# Surrogate-model predictions for materials that may not exist

ML-r2SCAN+rVV10 with HSE06 band edges predicts that orthorhombic Ir₃Si₄ (100) on a cubic GaSb (110) substrate, fit 2 (remark: this method failed a lab check) has an n-type barrier height of 0.54 eV. ML-DFT (r2SCAN) predicts that RaNd₂CoS₅ in No. 140 has a hole mass of 1.82 m_e. ML-r2SCAN with HSE06's shift predicts that amorphous Ge29Se39S32 (remark: a learned potential made the glass; this method failed a lab check) has a predicted E_Tauc of 1.90 eV. ML-HSEsol gives Rb₂SrU₂O₇ in No. 139 an ε_inf of 3.60. ML-DFT (r2SCAN) gives a neutral Nb vacancy in Li₁₅Nb₁₆O₄₈ in No. 146 (Nb-rich limit) a defect formation enthalpy ΔH_f of 12.15 eV. ML-DFT (r2SCAN) gives SrSi₂O₅ in No. 2 an ε_inf of 2.96. ML-DFT (r2SCAN) gives LaIn₃S₆ in No. 73 a formation energy per atom of -1.16 eV atom⁻¹. ML-hybrid DFT (HSE06) predicts that interstitial H in AlPO4 in Fmmm (remark: further charges may be stable) has a charge-state transition level (0/1+) referenced to the VBM of 4.53 eV. ML-DFT (r2SCAN) predicts that Li₄MgPoO₆ in No. 5 has a static dielectric constant κ of 15.0. ML-DFT (r2SCAN) gives amorphous Si47Mg33Y20 oxide (remark: a learned potential made the glass) a predicted band gap (tail states included) of 4.48 eV. ML-DFT (r2SCAN) predicts that Pa2AlC2 in P4/nmm has a plasma frequency of 3.24 eV. ML-DFT (r2SCAN) predicts that RaCaGe4Bi2O13 in C2/m has a modulus of rigidity (G) of 33.5 GPa. ML-r2SCAN+rVV10 predicts that Li3K2Br5 in C2/m has a hole mass of 2.06 m_e. ML-r2SCAN with HSE06 band edges predicts that Si on Mg's site in Mg2ZnO3 in Cmc21 (remark: further charges may be stable) has a charge-state transition level (0/1+) referenced to the VBM of 4.07 eV. an ML model of a dielectric-dependent hybrid with spin–orbit coupling predicts that NaTa0.25Sb0.75O3/K0.5Na0.5SbO3 on LSAT(001) (remark: this method failed a lab check) has a valence band lineup (NaTa₀.₂₅Sb₀.₇₅O₃ measured from K₀.₅Na₀.₅SbO₃) of -0.08 eV. ML-DFT (r2SCAN) predicts that Mo₉₆Si₄ glass (3.483 g/cc) (remark: a learned potential made the glass) has a low-frequency dielectric constant of 15.4. ML-r2SCAN+U gives the (Ca_Ga + Ga_Ca) defect complex in Ca₂Ga₃O₈ in No. 2 (charge: 0) an energy required to interchange two atoms on nearby lattice sites of 1.80 eV. ML-DFT (r2SCAN) predicts that Au3Nb on amorphous Al2O3 (remark: a learned potential made the glass) has an unrelaxed W_ad of 0.67 J m-2. an ML model of a learned potential predicts that amorphous As₂₈Ge₇O₄₉Si₁₆ has a specific mass of 3.18 g/cc. ML-r2SCAN with HSE06 band edges predicts that ZrCr2 on Ge(110) (remark: this method failed a lab check) has an n-type barrier height of 0.51 eV. an ML model of a dielectric-dependent hybrid with spin–orbit coupling gives β-Al₀.₂₅In₀.₂₅Ga₁.₅O₃/β-Ga₁.₇₅In₀.₂₅O₃, coherently strained to (001)-oriented β-In₀.₅Ga₁.₅O₃ (remark: this method failed a lab check) a valence band lineup (β-Al₀.₂₅In₀.₂₅Ga₁.₅O₃ measured from β-In₀.₂₅Ga₁.₇₅O₃) of 0.04 eV. ML-DFT (r2SCAN) predicts that YIn₃Ni₂ in No. 26 has a plasma frequency of 3.66 eV. ML-DFT (r2SCAN) gives the (011̄1) face of FrTl₃Te₂ in No. 164 a surface formation energy of 0.14 J m-2. ML-DFT (r2SCAN) gives AgCu₃F₉ in No. 11 a compression modulus of 68 GPa. ML-hybrid DFT (HSE06) gives PbCaInF7 in P2/c an ε_inf of 2.50. ML-r2SCAN+rVV10 predicts that TlAl₃As₄ in No. 160 has a modulus of rigidity (G) of 36.6 GPa. ML-r2SCAN+rVV10 gives Fm-3m K2PdCl6(110) on P4mm BaTiO3(110), fit 2 (remark: this method failed a lab check) an ideal work of separation of 0.51 J m-2. ML-r2SCAN+rVV10 predicts that the (10-1) surface of Sc2BeGaSe4S in C2/c (from the bulk band edges) has an ionization potential of 5.29 eV. ML-r2SCAN+rVV10 with HSE06 band edges gives the orthorhombic GdScO₃ (001)/rhombohedral YOF (011̄2) heterojunction, fit 2 (remark: 4f levels left out) a valence band lineup (GdScO₃ measured from YOF) of 0.88 eV. ML-r2SCAN+rVV10 gives GeNb2Te4 in P21/c a formation energy per atom of -0.54 eV atom⁻¹. ML-r2SCAN+U gives Cs₂Rb₃PuO₆ in No. 12 (remark: without LO-TO splitting) a highest optical phonon frequency at Γ of 635 1/cm. ML-DFT (r2SCAN) predicts that the (101) face of Pt₅BaP in No. 123 has a surface formation energy of 0.78 J m-2.